All values below are estimates from a machine-learned model of what the named method would give, not calculations or measurements. Some random noise has been added.

The predicted impurity-modified work of separation for the Rh(001)/Ga2O3(100) (β-gallia structure) interface after the addition of Zr at an areal density of 12.8 nm^-2 (remark: this method failed a lab check: a work of adhesion's change between two substrates), using ML-r2SCAN+rVV10, is 2.5 J/m2.
Our ML-r2SCAN estimate of the segregation energy (final minus initial energy as the dopant leaves the semiconductor interior for the best interface site) for the vanadium interstitial sitting between the CaGe film and the Ge(110) surface (remark: an idealized interface) is about -1.1 eV.
Turning to a defect pair in Ge with the Se_Ge substitutional defect next to an extra Mo atom between lattice sites (remark: all defects neutral), the ML-HSE06 defect-pair binding energy amounts to about 0.8 eV.
ML-HSE06 puts the capture energy (drop in energy on adding one neutral interstitial to the neutral cluster) for an extra Pd atom between lattice sites added to the vacancy-centred N2V cluster in Si at 2.5 eV.
For the minimum segregation energy (interface minus semiconductor interior, at the most favourable site) of TiAl3 on Ge(111) with the Zr interstitial at the interface (remark: an idealized interface), ML-r2SCAN yields -2.53 eV.
Our ML-r2SCAN estimate of the segregation energy for the Al_Ge substitutional defect at the Ge(110) face beneath a layer of Co (remark: an idealized interface) is -1.3 eV.
With exchange and correlation described by ML-r2SCAN, the best-site segregation energy for an interface between ScB2 (relaxed from COD 1510831) and Si(001) containing B substituting for Si (remark: an idealized interface) is -1.23 eV.
